| Crystal | Space group | System | Functional | Remark | Result |
|---|---|---|---|---|---|
| 1L MoSe2/Cu3Au (111) | - | - | ML-r2SCAN+rVV10 with HSE06 band edges | this method failed a lab check | barrier height ΦBn 0.63 eV |
| Fe7Rh2Al | P4/mmm | - | ML-r²SCAN | - | formation enthalpy -0.21 eV/atom |
| trigonal Be4MgN4Zn | P-3m1 | neutral N vacancy defect (VN), N-rich growth conditions | ML-r2SCAN+rVV10 | - | formation energy E_f 4.48 eV |
| MnZr(BO3)2 | R-3 | - | ML-r2SCAN+U and HSE06 | - | static εr 13.3 |
| cubic InNi6Y12 | Im-3 | (110) facet | ML-r²SCAN | - | E_ads(H) from r2SCAN -1.11 eV |
| InAs (110)–Ta2C interface | - | - | ML-r²SCAN | - | interface energy per unit area 1.23 J m-2 |
| Hg0.625Cd0.375Te/Zn0.375Mg0.625Te on CdTe(001) | - | - | ML-HSE06 with spin–orbit coupling | this method failed a lab check | conduction band discontinuity ΔEc (positive if higher in Zn0.375Mg0.625Te) 1.45 eV |
| Ca2Zn2N2IBr | Pbca | (010) surface | ML-r2SCAN+rVV10 | - | surface energy σ 0.67 J m-2 |